# Machine-learning estimates for materials that may not exist

BeHf$_2$Li$_2$Se$_6$ (space group C2/m) by ML-r2SCAN -> E$_{form}$ -1.39 eV per atom
TiSi$_2$(001) (Fddd)/MgO(100) interface by ML-r2SCAN+rVV10 (remark: this method failed a lab check) -> separation work 0.80 J/m^2
amorphous Ge26As25S46Se3 by ML-r2SCAN+D3 (remark: a learned potential made the glass) -> ΔE$_f$ -0.13 eV per atom
LaInO3/La0.5Bi0.5In0.5Y0.5O3 on SrZrO3(001) by an ML model of a dielectric-dependent hybrid+SOC (remark: this method failed a lab check) -> conduction band offset E$_c$(second layer) − E$_c$(first layer) -0.10 eV
ruthenium monophosphide(11$\bar{2}$0) surface (space group P$\bar{6}$m2) by ML-r2SCAN+rVV10 -> work function Φ 5.00 eV
amorphous Hf57Ge43 oxide by ML-r2SCAN (remark: a learned potential made the glass) -> low-frequency dielectric constant 13.3
a-SiO$_2$/CuMo interface by ML-r2SCAN (remark: a learned potential made the glass; this method failed a lab check) -> gate electrode EWF 3.98 eV
Sb(01$\bar{1}$2)/1L Bi$_2$Se$_3$ contact by ML-r2SCAN+rVV10 with HSE06 band edges (remark: this method failed a lab check) -> barrier height Φ$_{Bn}$ -0.73 eV
Be/CdSe(0001) by ML-r2SCAN -> interfacial energy γ 1.25 J/m^2
yttrium oxyfluoride (space group Fddd), $\mathrm{Vac_{O}}$ center by ML-HSE06 (remark: further charges may be stable) -> charge-state transition level (+/0) referenced to the VBM 4.65 eV
amorphous cobalt-iron-boron (42 at.% Co, 33 at.% Fe and 25 at.% B) by ML-r2SCAN (remark: a learned potential made the glass; the modulus is about 15% above a fully relaxed glass's) -> modulus of elasticity 192 GPa
amorphous Fe73Se27 oxide by ML-r2SCAN+rVV10 (remark: a learned potential made the glass) -> density 4.72 g cm⁻³
Zn2CdRuTe2S2 (space group Fmm2), In on Cd's site by ML-r2SCAN with HSE06 band edges (remark: further charges may be stable) -> charge-state transition level (+/0) referenced to the VBM 0.80 eV
AuCsFrMgTe$_4$Zr (space group P$\bar{1}$) by ML-r2SCAN+rVV10 -> estimated band-gap energy 0.68 eV
InGaAs (In fraction 0.375)/Al$_{0.5625}$Ga$_{0.4375}$As$_{0.5625}$P$_{0.4375}$ heterostructure grown on In$_{0.5}$Ga$_{0.5}$As(001) by ML-HSE06+SOC (remark: this method failed a lab check) -> valence band offset E$_v$(first layer) − E$_v$(second layer) 0.27 eV
ZnSe/MgS0.4375Se0.5625 on GaAs(001) by ML-HSE06+SOC (remark: this method failed a lab check) -> conduction band offset E$_c$(second layer) − E$_c$(first layer) 0.44 eV
amorphous Hf55Al45 oxynitride with 19% N by ML-r2SCAN+rVV10 (remark: a learned potential made the glass) -> modulus of elasticity 162 GPa
ZnSO3·5H2O (space group P1) by ML-r2SCAN+rVV10 -> effective mass of electrons 0.66 m_0
BaTiF$_6$(11$\bar{2}$0)/BaSnO$_3$(110) junction by ML-r2SCAN+rVV10 with HSE06 band edges -> valence band offset E$_v$(film) − E$_v$(substrate) -3.37 eV
Al$_3$As$_3$InSb (space group R3m) by ML-r2SCAN (remark: without LO-TO splitting) -> highest-frequency Γ mode without LO–TO splitting 359 cm^-1
monolayer SnSe on Rh(110) by ML-r2SCAN+rVV10 -> unrelaxed work of separation W$_{sep}$ 3.89 J/m^2
ordered Rb$_{0.4}$Li$_{0.6}$Cl (space group C2/m) by ML-r2SCAN+rVV10 -> valence-band hole effective mass 2.80 m_0
C$_5$Sb$_2$Zr$_6$ (space group P$\bar{3}$m1) by ML-r2SCAN -> shear elastic modulus 79 GPa
K$_2$PtS$_2$(011)/AgInSe$_2$(110) junction by ML-r2SCAN+rVV10 with HSE06 band edges -> valence band offset E$_v$(film) − E$_v$(substrate) 0.37 eV